Wherever a method is named below, the value is a machine-learned estimate of what it would give, not a calculation or measurement. Some random noise has been added.

Estimated r2SCAN puts the interfacial work of separation (both surfaces relaxed, impurity retained by the one that binds it more strongly) for Li(110)/Ta2C(0001) (anti-CdI2 structure) with H at a dose of 4.6e14 cm^-2 between film and substrate (remark: not checked against measurements) at about 2.3 J/m².
The estimated r2SCAN data give the segregation energy (energy change on moving the dopant from inside the semiconductor to its most stable interface site) for C49-TiSi2 on SiGe(001) with interstitial Ti at the interface (remark: an idealized interface) as about -2.3 eV.
For the dopant segregation energy for a substitutional Sn atom at the buried interface of Pd (fcc)-covered Ge(001) (remark: an idealized interface), the estimated r2SCAN value is about -0.5 eV.
The estimated HSE06 value of the pairwise binding energy for an added Ag atom on top of the layer paired with an extra Ti atom on the monolayer at nearest-neighbour distance in monolayer MoS2 (remark: all defects neutral) is 2.1 eV.
Our estimated HSE06 estimate of the binding energy for hafnon, HfSiO4 containing a vacancy left by a missing Hf atom and In occupying one Si site as nearest neighbours (remark: all defects neutral) is 2.0 eV.
Result for substitutional Re on the Mo site as a nearest neighbour of Fe at a site normally held by Mo in monolayer MoS2, estimated HSE06 level, neutral-pair binding energy: about 1.3 eV.
In the estimated r2SCAN description of a film of Na(110) on bixbyite-type Sc2O3(110) with Cl at 0.75 monolayer coverage at the interface (remark: not checked against measurements), the relaxed adhesion energy (work per area to split the interface, minimized over which surface keeps the impurity) is about 1.0 J/m².
